Approximate values from a learned model for known or invented materials (not simulated directly).

With ML-r²SCAN+rVV10, we obtain for a dilute Y solute in Rh (C2/m) an E_sol relative to the pure solute element of -1.05 eV.
Calculations on InBe2Se3 (Cc) with ML-DFT-r2SCAN yield an optical dielectric constant calculated with r2SCAN of 6.85.
With ML-DFT-r2SCAN, we obtain for the (010) surface of CsGaS2 (C2/c) a VBM depth below vacuum of 4.91 eV.
With ML-r²SCAN+rVV10, we obtain for BaLaMnTe4 (P2_1/m) an estimated energy band gap of 0.00 eV.